# A fitted model's guesses for known or invented materials

Within ML-r2SCAN+rVV10 with HSE06 band edges, the CaSc2O4 (001)/Cs2P3 (100) heterointerface is found to have a valence offset (film less substrate) of -3.0 eV.
the Ba3As2O8 (01-12)/Cu2O (111) heterointerface, fit 2 was studied in ML-r2SCAN+rVV10 with HSE06 band edges, where its valence offset (film less substrate) equals -3.0 eV.
the SrCN2 (01-12)/rhombohedral InSe (0001) heterointerface was studied in ML-r2SCAN+rVV10 with HSE06 band edges, where its valence offset (film less substrate) equals 0.5 eV.
Within ML-r2SCAN+rVV10 with HSE06 band edges, the CaSO4 (100)/Bi2Te2Se (0001) heterointerface is found to have a valence offset (film less substrate) of -3.5 eV.
the hexagonal BN (0001)/Bi2Se3 (0001) heterointerface was studied in ML-r2SCAN+rVV10 with HSE06 band edges, where its valence offset (film less substrate) equals -0.9 eV.
the Li2O (111)/SrO (100) heterointerface was studied in ML-r2SCAN+rVV10 with HSE06 band edges, where its valence offset (film less substrate) equals -0.1 eV.
Within ML-r2SCAN+rVV10 with HSE06 band edges, the tetragonal ZrO2 (001)/SnWO4 (010) heterointerface is found to have a valence offset (film less substrate) of -3.0 eV.
Pm-3m CsPbCl3(110) on F-43m InP(110) was studied in ML-r2SCAN+rVV10 with HSE06 band edges, where its valence offset (film less substrate) equals -0.3 eV.
the NaCl (100)/BaI2 (001) heterointerface was studied in ML-r2SCAN+rVV10 with HSE06 band edges, where its valence offset (film less substrate) equals -2.1 eV.
the NdNbO4 (110)/c-BN (100) heterointerface was studied in ML-r2SCAN+rVV10 with HSE06 band edges (remark: 4f levels left out), where its valence offset (film less substrate) equals -2.4 eV.
the CaZn2P2 (10-11)/ZnIn2Te4 (100) heterointerface was studied in ML-r2SCAN+rVV10 with HSE06 band edges, where its valence offset (film less substrate) equals 1.1 eV.
the MgAl2Se4 (0001)/MgTe (10-10) heterointerface was studied in ML-r2SCAN+rVV10 with HSE06 band edges, where its valence offset (film less substrate) equals 0.4 eV.
Within ML-r2SCAN+rVV10 with HSE06 band edges, the GaP (110)/Cr2O3 (01-12) heterointerface is found to have a valence offset (film less substrate) of 1.9 eV.
Within ML-r2SCAN+rVV10 with HSE06 band edges, I-42d CuGaS2(110) on P41212 SiO2(001) is found to have a valence offset (film less substrate) of 3.2 eV.
Within ML-r2SCAN+rVV10 with HSE06 band edges, the Ba2ZnAs2 (110)/In4Sn3O12 (100) heterointerface is found to have a valence offset (film less substrate) of 3.3 eV.
Fd-3m C(100) on Fm-3m GeTe(110) was studied in ML-r2SCAN+rVV10 with HSE06 band edges, where its valence offset (film less substrate) equals -1.4 eV.